Estimated by a model fitted to DFT

[ML-predicted HSE06] Al1 N1, Ni_i–Zr_Al pair: binding energy of the complex (positive = bound) for neutral defects = 0.69 eV
[estimated HSE06] cubic Sc2O3 [Ia-3], N_i–Se_O pair: binding energy of the complex (positive = bound) for neutral defects = 0.29 eV
[estimated HSE06] α-quartz SiO2 [P3221], v_Si–C_O pair: binding energy of the complex (positive = bound) for C_O[1−] + v_Si[2−] ⇌ (C_O-v_Si)[3−] = 3.58 eV
[ML-HSE06] theta-Al2O3, v_Al–Sc_Al pair: binding energy of the complex (positive = bound) for Sc_Al[0] + v_Al[3−] ⇌ (Sc_Al-v_Al)[3−] = 0.19 eV
[surrogate HSE06] Hf1 O4 Zr1 [Pc], F_i–In_Hf pair, ordered alloy phase: binding energy of the complex (positive = bound) for In_Hf[1−] + F_i[1−] ⇌ (In_Hf-F_i)[2−] = 0.05 eV
[surrogate HSE06] Hf1 O4 Si1 [I41/amd], Na_i–B_Hf pair: binding energy of the complex (positive = bound) for B_Hf[1−] + Na_i[1+] ⇌ (B_Hf-Na_i)[0] = 1.73 eV
[estimated HSE06] Ga1 In1 O4 Zn1 [P2/m], Sr_Zn–Nb_In pair, ordered alloy phase: binding energy of the complex (positive = bound) for Nb_In[2+] + Sr_Zn[0] ⇌ (Nb_In-Sr_Zn)[2+] = 0.15 eV
[surrogate HSE06] m-ZrO2, Co_i–Al_Zr pair: binding energy of the complex (positive = bound) for Al_Zr[1−] + Co_i[0] ⇌ (Al_Zr-Co_i)[1−] = 0.69 eV
[ML-HSE06] Ga1 N1, Si_Ga–K_Ga pair: binding energy of the complex (positive = bound) for K_Ga[0] + Si_Ga[1+] ⇌ (K_Ga-Si_Ga)[1+] = 0.67 eV
[surrogate HSE06] Si, Ti_Si–Pt_Si pair: binding energy of the complex (positive = bound) for Pt_Si[0] + Ti_Si[0] ⇌ (Pt_Si-Ti_Si)[0] = 0.58 eV
[estimated HSE06] bixbyite In2O3 [Ia-3], v_O–Hf_In pair: binding energy of the complex (positive = bound) for Hf_In[1+] + v_O[2+] ⇌ (Hf_In-v_O)[3+] = -0.94 eV
[surrogate HSE06] MgO [Fm-3m], vacancy of Mg next to interstitial Fe: binding energy of the complex (positive = bound) for neutral defects = 9.09 eV
[surrogate HSE06] monoclinic HfO2 [P21/c], Be_i–Te_O pair: binding energy of the complex (positive = bound) for Te_O[0] + Be_i[2−] ⇌ (Te_O-Be_i)[2−] = 0.95 eV
[ML-HSE06] rutile GeO2 [P42/mnm], N_i–Fe_i pair: binding energy of the complex (positive = bound) for Fe_i[1+] + N_i[1−] ⇌ (Fe_i-N_i)[0] = 1.54 eV
[estimated HSE06] CuAu-I ordered InGaAs2, Cr_i–Cl_As pair, ordered alloy phase: binding energy of the complex (positive = bound) for Cl_As[0] + Cr_i[1+] ⇌ (Cl_As-Cr_i)[1+] = 0.54 eV
[estimated HSE06] 4H-SiC [P63mc], O_i–Se_C pair: binding energy of the complex (positive = bound) for Se_C[2+] + O_i[0] ⇌ (Se_C-O_i)[2+] = -0.03 eV
[estimated HSE06] zinc-blende ZnS, Cr_i–In_Zn pair: binding energy of the complex (positive = bound) for In_Zn[1+] + Cr_i[0] ⇌ (In_Zn-Cr_i)[1+] = 0.24 eV
[ML-predicted HSE06] As1 Ga1, Mg_Ga–C_As pair: binding energy of the complex (positive = bound) for C_As[1−] + Mg_Ga[1−] ⇌ (C_As-Mg_Ga)[2−] = -0.15 eV
[ML-HSE06] hexagonal La2O3 [P-3m1], vacancy of O next to interstitial C: binding energy of the complex (positive = bound) for neutral defects = 2.93 eV
[ML-predicted HSE06] C [Fd-3m], O on C's site next to Pt on C's site: binding energy of the complex (positive = bound) for E_F at the VBM = 2.28 eV
[surrogate HSE06] cubic Y2O3 [Ia-3], Ga_Y–F_O pair: binding energy of the complex (positive = bound) for E_F at midgap = 0.51 eV
[ML-predicted HSE06] Ge, vanadium interstitial paired with a substitutional Sb atom: binding energy of the complex (positive = bound) for neutral defects = 0.28 eV
[ML-estimated HSE06] anatase (TiO2), Cl_i–C_i pair: binding energy of the complex (positive = bound) for Fermi level at the host's own trapped hole's level = -0.06 eV
[estimated HSE06] β-Si3N4, In_Si–B_Si pair: binding energy of the complex (positive = bound) for E_F at the CBM = -0.38 eV